Estimates, from a fitted model

# ML-estimated band gap [eV]; ML-estimated Young's modulus [GPa]; ML-estimated bulk modulus [GPa]
Ag4Gd2Se5, 1.39, 54, 54
InAs0.01P0.99, 1.36, 85, 69
LaVI4.75Cl0.25O16, 3.28, 47.4, 37.4
monoclinic Cs3.96Rb0.04CdSe4HO0.5 (P21/c, No. 14), 2.16, 18.5, 15.9
GeSbI, 0.96, 32.1, 24.5
AgCl0.99Br0.01, 3.23, 20.7, 43.5
Al0.99AsGa0.01, 2.23, 104, 74
Ba0.75Sr2.25Ta2ZnO9, 4.37, 173, 142